Machine-learning estimates for materials that may not exist (not first-principles results):

Calculations on Na4Sn2Se5 (P-1) with ML-hybrid DFT (HSE06) yield an estimated band gap in the presence of spin-orbit coupling of 2.2 eV.

With ML-DFT (r2SCAN), we obtain for SrCaAg3 (Cmcm) a cohesive energy Ec of 2.8 eV/atom.

With ML-r²SCAN+U, we obtain for BaMn(CsO4)ClF (P21/c) an energy separation to the next valence band of the same spin of 0.00 eV.

With ML-hybrid DFT (HSE06), we obtain for K9HoTlSe6S3O2 (P3) an electronic polarisability of 67 Å³ per formula unit.